ML estimates for real and hypothetical materials (not calculations)

Crystal & Symmetry & Case & Theory & Remark & Result \\
\hline
amorphous Ca73Si25Sr2 oxide & - & - & ML-r²SCAN+rVV10 & a learned potential made the glass & ρ 2.97 g cm⁻³ \\
amorphous Sc93Ca7 oxide & - & - & ML-r²SCAN & a learned potential made the glass & static dielectric constant ε$_{0}$ 19.5 \\
Rb2MnWO6 & P-43m & (331) surface, from the bulk band edges & ML-HSE & - & VBM depth below vacuum 6.24 eV \\
LiCl (100)/Cs$_{2}$O (10$\bar{1}$4) stack, lattice match 3 & - & - & ML-r²SCAN+rVV10 with HSE06 band edges & - & barrier height for holes going from LiCl to Cs$_{2}$O -3.25 eV \\
amorphous Bi52Zr25Al23 oxide & - & - & ML-r²SCAN+rVV10 & a learned potential made the glass & ρ 6.87 g cm⁻³ \\
double-layer NbF$_{4}$ & - & - & ML-r²SCAN+rVV10 & this method failed a lab check & work of adhesion (W$_{ad}$) 0.428 J m⁻² \\
LiZnP (110) covered by Pt (110) & - & - & ML-r²SCAN+rVV10 with HSE06 band edges & this method failed a lab check & n-type SBH 1.03 eV \\
C5H11NO & Fdd2 & (111) surface & ML-r²SCAN+rVV10 & - & E$_{surf}$ 0.16 J m⁻² \\
Ba$_{0.5}$Sr$_{0.5}$Zr$_{0.25}$Hf$_{0.75}$O$_{3}$/AgNb$_{0.75}$Sb$_{0.25}$O$_{3}$ (substrate: Ba$_{0.5}$Pb$_{0.5}$Hf$_{0.75}$Ti$_{0.25}$O$_{3}$(001)) & - & - & an ML model of a dielectric-dependent hybrid+SOC & this method failed a lab check & barrier height for electrons going from Ba$_{0.5}$Sr$_{0.5}$Zr$_{0.25}$Hf$_{0.75}$O$_{3}$ to AgNb$_{0.75}$Sb$_{0.25}$O$_{3}$ -2.48 eV \\
La2CoRu & P21/m & - & ML-r²SCAN & - & ħω_p 2.11 eV \\
MgSb$_{2}$O$_{6}$ (101) covered by Nb$_{3}$B$_{2}$ (100) & - & - & ML-r²SCAN+rVV10 & this method failed a lab check & ideal work of separation (W$_{sep}$) 4.03 J m⁻² \\
Ca1 Ir2 O5 & Pm, No. 6 & - & ML-HSE & - & estimated band gap 0.00 eV \\